# ML estimates for possibly hypothetical materials (not simulated directly)

Task: estimate the ML-HSE06+SOC result for Zn0.3125Hg0.6875Se/aluminum arsenide on In0.35Ga0.65As(001) (remark: this method failed a lab check).
Answer: ΔEc (AlAs relative to Hg0.6875Zn0.3125Se) 1.27 eV

Task: estimate the ML-HSE06+SOC result for Ga0.25In0.75P/Ge0.875Si0.125 on Ge0.9Sn0.1(110) (remark: this method failed a lab check).
Answer: ΔEc (Si0.125Ge0.875 relative to In0.75Ga0.25P) -0.17 eV

Task: estimate the ML-HSE06+SOC result for indium arsenide/Al0.8125In0.1875P on GaAs(110) (remark: this method failed a lab check).
Answer: ΔEc (In0.1875Al0.8125P relative to InAs) 0.62 eV

Q: What does ML-HSE06+SOC give for Zn0.625Cd0.375Se/Al0.625Ga0.375As0.9375Sb0.0625 on GaAs(001) (remark: this method failed a lab check)?
A: The ΔEc (Al0.625Ga0.375As0.9375Sb0.0625 relative to Zn0.625Cd0.375Se) is 0.64 eV.

Q: What does ML-HSE06+SOC give for In0.25Ga0.75As0.3125Sb0.6875/AlSb0.9375As0.0625 on InP(110) (remark: this method failed a lab check)?
A: The ΔEc (AlAs0.0625Sb0.9375 relative to In0.25Ga0.75As0.3125Sb0.6875) is 0.19 eV.

Task: estimate the ML-HSE06+SOC result for Cd0.6875Zn0.3125Se/Al0.625Ga0.375As0.5Sb0.5 on InP(001) (remark: this method failed a lab check).
Answer: ΔEc (Al0.625Ga0.375As0.5Sb0.5 relative to Zn0.3125Cd0.6875Se) 1.04 eV

Q: What does ML-HSE06+SOC give for In0.0625Al0.875Ga0.0625N/Al0.875In0.125N on GaN(0001) (remark: this method failed a lab check)?
A: The ΔEc (In0.125Al0.875N relative to In0.0625Al0.875Ga0.0625N) is -0.27 eV.

Q: What does ML-HSE06+SOC give for indium arsenide/In0.9375Al0.0625As0.6875Sb0.3125 on In0.0625Al0.9375Sb(001) (remark: this method failed a lab check)?
A: The ΔEc (In0.9375Al0.0625As0.6875Sb0.3125 relative to InAs) is 0.19 eV.

Q: What does ML-HSE06+SOC give for In0.5Ga0.5As0.875Sb0.125/ZnTe0.4375S0.5625 on InAs(110) (remark: this method failed a lab check)?
A: The ΔEc (ZnS0.5625Te0.4375 relative to In0.5Ga0.5As0.875Sb0.125) is 0.73 eV.

Q: What does ML-HSE06+SOC give for GaP0.0625As0.9375/Al0.125Ga0.875As0.625Sb0.375 on GaAs0.625P0.375(001) (remark: this method failed a lab check)?
A: The ΔEc (Al0.125Ga0.875As0.625Sb0.375 relative to GaAs0.9375P0.0625) is 0.06 eV.

Task: estimate the ML-HSE06+SOC result for Ge/In0.4375Al0.0625Ga0.5As on InP(001) (remark: this method failed a lab check).
Answer: ΔEc (In0.4375Al0.0625Ga0.5As relative to Ge) -0.03 eV

Task: estimate the ML-HSE06+SOC result for Zn0.8125Cd0.1875O/Zn0.625Mg0.375O on GaN(0001) (remark: this method failed a lab check).
Answer: ΔEc (Mg0.375Zn0.625O relative to Cd0.1875Zn0.8125O) 0.98 eV

Task: estimate the ML-HSE06+SOC result for gallium antimonide/Al0.5In0.5As on AlAs0.25Sb0.75(001) (remark: this method failed a lab check).
Answer: ΔEc (In0.5Al0.5As relative to GaSb) -0.35 eV

Task: estimate the ML-HSE06+SOC result for Cd0.75Zn0.25Se/magnesium telluride on ZnTe(001) (remark: this method failed a lab check).
Answer: ΔEc (MgTe relative to Zn0.25Cd0.75Se) 1.61 eV

Q: What does ML-HSE06+SOC give for Mg0.9375Hg0.0625Se/In0.5625Al0.4375As0.9375P0.0625 on Hg0.4375Mg0.5625Se(001) (remark: this method failed a lab check)?
A: The ΔEc (In0.5625Al0.4375As0.9375P0.0625 relative to Hg0.0625Mg0.9375Se) is -0.39 eV.

Q: What does ML-HSE06+SOC give for indium arsenide/AlSb0.8125P0.1875 on GaSb(001) (remark: this method failed a lab check)?
A: The ΔEc (AlP0.1875Sb0.8125 relative to InAs) is 1.17 eV.

Task: estimate the ML-HSE06+SOC result for Ga0.875In0.125As/In0.375Al0.625As0.1875P0.8125 on InP(001) (remark: this method failed a lab check).
Answer: ΔEc (In0.375Al0.625As0.1875P0.8125 relative to In0.125Ga0.875As) 0.48 eV

Q: What does ML-HSE06+SOC give for AlSb0.6875P0.3125/Al0.8125In0.1875As on InP(001) (remark: this method failed a lab check)?
A: The ΔEc (In0.1875Al0.8125As relative to AlP0.3125Sb0.6875) is -0.06 eV.

Q: What does ML-HSE06+SOC give for In0.3125Ga0.6875As0.25P0.75/AlAs on GaAs(001) (remark: this method failed a lab check)?
A: The ΔEc (AlAs relative to In0.3125Ga0.6875As0.25P0.75) is -0.02 eV.

Task: estimate the ML-HSE06+SOC result for In0.25Al0.3125Ga0.4375As0.6875Sb0.3125/gallium antimonide on InAs(001) (remark: this method failed a lab check).
Answer: ΔEc (GaSb relative to In0.25Al0.3125Ga0.4375As0.6875Sb0.3125) 0.35 eV

Q: What does ML-HSE06+SOC give for In0.125Ga0.875P/AlAs0.1875P0.8125 on AlP(001) (remark: this method failed a lab check)?
A: The ΔEc (AlAs0.1875P0.8125 relative to In0.125Ga0.875P) is -0.55 eV.

Q: What does ML-HSE06+SOC give for Ge0.84375Si0.15625/Ge0.8125Si0.1875 on Si0.90625Sn0.09375(001) (remark: this method failed a lab check)?
A: The ΔEc (Si0.1875Ge0.8125 relative to Si0.15625Ge0.84375) is -0.02 eV.

Q: What does ML-HSE06+SOC give for Si0.96875Ge0.03125/GaAs on ZnTe(001) (remark: this method failed a lab check)?
A: The ΔEc (GaAs relative to Si0.96875Ge0.03125) is 0.35 eV.

Q: What does ML-HSE06+SOC give for Hg0.3125Mg0.6875Se0.75Te0.25/Cd0.4375Hg0.5625Se on InAs(110) (remark: this method failed a lab check)?
A: The ΔEc (Hg0.5625Cd0.4375Se relative to Hg0.3125Mg0.6875Se0.75Te0.25) is -0.96 eV.